ML-r2SCAN+rVV10 with HSE06 band edges gives Pnma PrScO3(001) on Pnma SrGd2O4(100) (remark: 4f levels left out) a barrier height for electrons going from SrGd<sub>2</sub>O<sub>4</sub> to PrScO<sub>3</sub> of 0.51 eV.

ML-r2SCAN+rVV10 and r2SCAN gives La<sub>3</sub>Al<sub>4</sub>Hg<sub>2</sub>Sb<sub>3</sub>S<sub>17</sub> in P2<sub>1</sub>/m a frequency ω of the strongest infrared-active mode of 347 cm-1.